Estimated by a model fitted to DFT

wurtzite ZnO, carbon–strontium complex (C_{i}–Sr_{Zn})
functional: surrogate HSE06
pairing energy (neutral defects, positive if bound): 0.17 eV

cubic diamond (C), cobalt–silicon complex (Co_{i}–Si_{C})
functional: ML-predicted HSE06
pairing energy (neutral defects, positive if bound): 0.13 eV

rutile SnO2 (P42/mnm), Mg on Sn's site next to Si on Sn's site
functional: ML-predicted HSE06
pairing energy (EF at the VBM, positive if bound): 0.77 eV

β-Si3N4, phosphorus–hafnium complex (P_{Si}–Hf_{Si})
functional: ML-estimated HSE06
pairing energy (EF at the VBM, positive if bound): 0.27 eV

HfSiO4 (I4_1/amd), sulfur–copper complex (S_{O}–Cu_{Si})
functional: estimated HSE06
pairing energy ((Cu_{Si}-S_{O})¹⁻ from Cu_{Si}¹⁻ + S_{O}⁰, positive if bound): 2.57 eV

diamond-cubic Ge, hydrogen–germanium complex (H_{i}–Ge_{i})
functional: ML-predicted HSE06
pairing energy ((Ge_{i}-H_{i})¹⁺ from Ge_{i}⁰ + H_{i}¹⁺, positive if bound): 1.97 eV

zinc-blende GaAs, tungsten–beryllium complex (W_{Ga}–Be_{Ga})
functional: ML-predicted HSE06
pairing energy ((Be_{Ga}-W_{Ga})¹⁻ from Be_{Ga}¹⁻ + W_{Ga}⁰, positive if bound): 0.05 eV

zinc-blende ZnS (F-43m), chlorine–carbon complex (Cl_{S}–C_{Zn})
functional: surrogate HSE06
pairing energy ((C_{Zn}-Cl_{S})³⁺ from C_{Zn}²⁺ + Cl_{S}¹⁺, positive if bound): -0.65 eV

InGaZnO4 (P2/m), vacancy–germanium complex (V_{In}–Ge_{In}), ordered alloy
functional: surrogate HSE06
pairing energy ((Ge_{In}-V_{In})¹⁻ from Ge_{In}¹⁺ + V_{In}²⁻, positive if bound): 1.08 eV

monoclinic HfO2 (P2_1/c), manganese–carbon complex (Mn_{i}–C_{i})
functional: ML-estimated HSE06
pairing energy ((C_{i}-Mn_{i})³⁺ from C_{i}¹⁺ + Mn_{i}²⁺, positive if bound): 0.5 eV

theta-Al2O3, copper–zirconium complex (Cu_{i}–Zr_{Al})
functional: surrogate HSE06
pairing energy (neutral defects, positive if bound): 1.97 eV

zinc-blende Si0.5Ge0.5, indium–aluminum complex (In_{Si}–Al_{Si}), ordered alloy
functional: surrogate HSE06
pairing energy (neutral defects, positive if bound): -0.07 eV

c-In2O3, zirconium–beryllium complex (Zr_{In}–Be_{In})
functional: ML-estimated HSE06
pairing energy (neutral defects, positive if bound): 1.99 eV

zinc-blende GaP, hydrogen–lithium complex (H_{i}–Li_{Ga})
functional: estimated HSE06
pairing energy (neutral defects, positive if bound): 2.84 eV

wurtzite GaN (P6_3mc), fluorine–carbon complex (F_{N}–C_{N})
functional: ML-estimated HSE06
pairing energy (EF at the VBM, positive if bound): 0.01 eV

Si-I, chlorine–boron complex (Cl_{i}–B_{Si})
functional: ML-HSE06
pairing energy ((B_{Si}-Cl_{i})⁰ from B_{Si}¹⁻ + Cl_{i}¹⁺, positive if bound): 0.77 eV

2H-MoS2 (P63/mmc), Ti on Mo's site next to Ti on Mo's site
functional: ML-estimated HSE06
pairing energy ((Ti_{Mo}-Ti_{Mo})²⁻ from Ti_{Mo}¹⁻ + Ti_{Mo}¹⁻, positive if bound): -0.04 eV

β-Ga2O3 (C2/m), Ta on Ga's site next to Ti on Ga's site
functional: ML-predicted HSE06
pairing energy ((Ta_{Ga}-Ti_{Ga})¹⁺ from Ta_{Ga}¹⁺ + Ti_{Ga}⁰, positive if bound): 0.14 eV

HfZrO4 (Pc), interstitial H next to interstitial Zr, an ordered alloy
functional: ML-HSE06
pairing energy ((H_{i}-Zr_{i})⁰ from H_{i}¹⁻ + Zr_{i}¹⁺, positive if bound): 0.87 eV

4H-SiC, fluorine–nickel complex (F_{i}–Ni_{Si})
functional: estimated HSE06
pairing energy ((Ni_{Si}-F_{i})³⁻ from Ni_{Si}²⁻ + F_{i}¹⁻, positive if bound): -0.5 eV

baddeleyite (ZrO2), selenium–phosphorus complex (Se_{O}–P_{O})
functional: estimated HSE06
pairing energy (EF at midgap, positive if bound): 1.02 eV

anatase TiO2 (I4_1/amd), tellurium–magnesium complex (Te_{O}–Mg_{Ti})
functional: estimated HSE06
pairing energy ((Mg_{Ti}-Te_{O})⁴⁺ from Mg_{Ti}²⁻ + Te_{O}⁶⁺, positive if bound): 2.19 eV

alpha-quartz SiO2 (P3_221), yttrium–fluorine complex (Y_{Si}–F_{O})
functional: ML-estimated HSE06
pairing energy (neutral defects, positive if bound): 6.33 eV

c-BAs, nitrogen–beryllium complex (N_{i}–Be_{B})
functional: estimated HSE06
pairing energy ((Be_{B}-N_{i})¹⁻ from Be_{B}¹⁻ + N_{i}⁰, positive if bound): 0.4 eV

2H-WS2 (P63/mmc), interstitial Ni next to interstitial vanadium (V, which isn't a vacancy)
functional: ML-HSE06
pairing energy ((Ni_{i}-vanadium_{i})¹⁺ from Ni_{i}⁰ + vanadium_{i}¹⁺, positive if bound): 0.27 eV

sinoite (Si2N2O), hafnium–fluorine complex (Hf_{Si}–F_{N})
functional: estimated HSE06
pairing energy ((F_{N}-Hf_{Si})²⁺ from F_{N}²⁺ + Hf_{Si}⁰, positive if bound): 0.82 eV

α-SnO (P4/nmm), Al on Sn's site next to interstitial Cu
functional: ML-HSE06
pairing energy (neutral defects, positive if bound): 0.87 eV

zinc-blende GaSb (F-43m), sulfur–hafnium complex (S_{Sb}–Hf_{Ga})
functional: surrogate HSE06
pairing energy (neutral defects, positive if bound): 0.79 eV

cubic ZnTe, phosphorus–carbon complex (P_{Te}–C_{Te})
functional: surrogate HSE06
pairing energy (EF at the VBM, positive if bound): 0.27 eV

hexagonal BN, beryllium–arsenic complex (Be_{B}–As_{N})
functional: surrogate HSE06
pairing energy (neutral defects, positive if bound): 2.26 eV

rutile GeO2 (P4_2/mnm), iodine–silver complex (I_{O}–Ag_{Ge})
functional: ML-HSE06
pairing energy ((Ag_{Ge}-I_{O})⁰ from Ag_{Ge}¹⁻ + I_{O}¹⁺, positive if bound): 2.3 eV

wurtzite BeO, nitrogen–boron complex (N_{i}–B_{Be})
functional: ML-predicted HSE06
pairing energy (EF at the VBM, positive if bound): -1.08 eV